# Predictions of a model fitted to DFT (not first-principles results)

[ML-r2SCAN+rVV10 with HSE06 band edges] Na2CuSb (sodium copper antimonide) (Cmcm, orthorhombic), missing copper atom (remark: further charges may be stable): acceptor ionization energy (0/-) = 0.21 eV